Surrogate-model predictions

ML-HSE06 run on alpha-quartz SiO2, substitutional B on the Si sublattice next to Ca substituting for Si (remark: shallow levels aren't counted) finished: CBM-referenced depth of ε(-2/-3) = 2.77 eV
ML-estimated HSE06 run on monoclinic HfO2, complex of substitutional In on the Hf sublattice and substitutional Li on the Hf sublattice (remark: shallow levels aren't counted) finished: energy of the +1/0 transition below the conduction band bottom = 5.17 eV
ML-predicted HSE06 run on cubic scandium oxide (Ia-3), vanadium interstitial defect complexed with a vacant Sc site (remark: shallow levels aren't counted) finished: transition level below conduction band (0/-1) = 2.11 eV
ML-estimated HSE06 run on rutile (TiO2), 1NN complex of the Al_Ti substitutional defect with Re substituting for Ti (remark: shallow levels aren't counted) finished: energy of the +1/0 transition below the conduction band bottom = 0.83 eV
estimated HSE06 run on α-Al2O3, complex of Lu in place of one Al atom and Mg on the Al site (remark: shallow levels aren't counted) finished: transition level below conduction band (+1/0) = 7.72 eV
ML-HSE06 run on bulk 2H-WSe2, nearest-neighbour pair of the La_W substitutional defect and substitutional Zn on the W site (remark: shallow levels aren't counted) finished: transition level below conduction band (-2/-3) = 0.26 eV
ML-estimated HSE06 run on monoclinic ZrO2, O_i defect and substitutional Ag on the Zr site side by side (remark: shallow levels aren't counted) finished: transition level below conduction band (0/-1) = 3.93 eV
ML-HSE06 run on rutile GeO2 (P42/mnm), 1NN complex of the Te-on-O substitution with substitutional Al on the Ge site (remark: shallow levels aren't counted) finished: distance of the +1/0 level below the conduction band = 2.05 eV
ML-HSE06 run on Hf0.5Zr0.5O2 in hafnia's polar orthorhombic form, with Hf and Zr in alternate (001) planes, B_Hf-Cu_i pair (remark: shallow levels aren't counted) finished: transition level below conduction band (+2/+1) = 4.66 eV
ML-HSE06 run on zinc-blende CdTe (F-43m), single Ag atom replacing Cd in the first coordination shell of N substituting for Te (remark: shallow levels aren't counted) finished: E_C − ε(-1/-2) = 1 eV
ML-predicted hybrid DFT (HSE06) run on 4H-SiC (P63mc), Ge on C's site next to vanadium (V, which isn't a vacancy) on Si's site (remark: shallow levels aren't counted) finished: transition level below conduction band (0/-1) = 0.96 eV
ML-DFT-HSE06 run on wurtzite GaN (P63mc), interstitial Cr next to interstitial vanadium (V, which isn't a vacancy) (remark: shallow levels aren't counted) finished: transition level ε(4+/3+) measured down from the CBM = 2.52 eV
estimated HSE06 run on beta-Ga2O3 (C2/m), C on O's site next to a vacancy of Ga (remark: shallow levels aren't counted) finished: depth of the -1/-3 level below the CBM = 0.11 eV